README: all listed values are machine-learned estimates of what the stated method would give and should not be cited as calculations or measurements. Some random noise has been added.

According to ML-r2SCAN+rVV10, the relaxed work of adhesion for W(110) in contact with Pd2Si(11-21) (Fe2P structure) across an interface containing H at an areal density of 4.7 nm^-2 (remark: this method has passed no lab check, and failed one on pairs that react) equals 3.1 J/m2.
For the interfacial work of separation (both surfaces relaxed, impurity retained by the one that binds it more strongly) for the Rh(001)/IrO2(100) (rutile structure) interface with H at a coverage of 1/3 ML (remark: this method has passed no lab check, and failed one on pairs that react), the ML-r2SCAN+rVV10 value is 3.03 J/m2.
ML-HSE06 | the Fe-on-Mo substitution and the Cl interstitial in adjacent positions in the bulk 2H-MoS2 lattice | binding energy (separated minus paired, all defects neutral) | 1.9 eV
Based on ML-r2SCAN+rVV10, the film-substrate work of separation (including relaxation, with the impurity remaining on the surface where it is more stable) for V-ended VB2(0001) (aluminium diboride structure) covered first with C at an areal density of 10.1 nm^-2 and then with In(101) (remark: this method has passed no lab check, and failed one on pairs that react) is estimated at 1.8 J/m2.
Method: ML-HSE06; property: pair binding strength (energy by which the neutral pair lies below its separate neutral constituents); structure: an extra Cr atom between lattice sites in the first coordination shell of Ag at a site normally held by Si in silicon; value: about 1.8 eV.
